formula, symmetry, case, theory, remark, result
calcium manganese boride (CaMn₂B₆), "Pnnm, No. 58", -, ML-DFT (r2SCAN), -, formation energy from the elements -0.40 eV/atom
a-Zr₀.₄Pb₀.₃₄Ge₀.₂₆O₁.₆₆, -, -, ML-DFT (r2SCAN), a learned potential made the glass, ε(0) 18.0
intermetallic Lu₂Mg₂Ag₃In, "P4̄m2, No. 115", -, ML-DFT (r2SCAN), -, formation energy from the elements -0.32 eV/atom
Cu16Te3S12O, Pc, -, ML-r2SCAN+rVV10, -, formation energy from the elements -0.23 eV/atom
nickel containing dissolved phosphorus at 850 kelvin, -, -, ML-DFT (r2SCAN), -, GB segregation free energy -1.01 eV
AgIn2PSe2, I-4m2, O on P's site, ML-hybrid DFT (HSE06), further charges may be stable, (1+/0) defect level above the top of the valence band 0.84 eV
Sr₆GaCrB₆O₁₈, "R3̄, No. 148", -, ML-r2SCAN+U, -, effective mass of holes 17.7 m0
"AlSb₀.₃₇₅As₀.₆₂₅/In₀.₆₂₅Al₀.₂₅Ga₀.₁₂₅As₀.₅₆₂₅Sb₀.₄₃₇₅ heterojunction, coherently strained to (001)-oriented InP", -, -, ML-HSE06 with spin–orbit coupling, this method failed a lab check, CBM of In₀.₆₂₅Al₀.₂₅Ga₀.₁₂₅As₀.₅₆₂₅Sb₀.₄₃₇₅ relative to AlAs₀.₆₂₅Sb₀.₃₇₅ -0.37 eV
intermetallic Pd₃Pt₅Au₄(001) surface, "P4/mmm, No. 123", -, ML-DFT (r2SCAN), -, surface formation energy 1.18 J/m^2
thallium neodymium oxide (TlNdO₃), "P6₃cm, No. 185", -, ML-hybrid DFT (HSE06), 4f levels left out, predicted band gap Eg 2.28 eV
HoMn2Si2, I4/mmm, "neutral Mn vacancy, Mn-rich", ML-DFT (r2SCAN), -, formation enthalpy 2.05 eV
barium copper oxide (BaCuO₂), "P6₃/mmc, No. 194", -, ML-r2SCAN+U, -, formation energy from the elements -1.73 eV/atom
Hf4Re3Rh, Im-3m, (211) surface, ML-DFT (r2SCAN), -, surface formation energy 2.93 J/m^2
LaCs₂Sb₃Br₂F₁₄, "Cc, No. 9", -, ML-hybrid DFT (HSE06), -, electronic part of the relative permittivity (εel) 2.53
cobalt beryllium carbide (Co₂BeC₂), "I4/mmm, No. 139", -, ML-r2SCAN+rVV10, -, shear modulus of elasticity 97 GPa
potassium vanadium nitride (KVN₂), "Fd3̄m, No. 227", -, "ML-r2SCAN, quasi-harmonic to first order", -, direction-averaged linear expansion coefficient αL(300 K) computed with the r2SCAN functional 3.2 10⁻⁶/K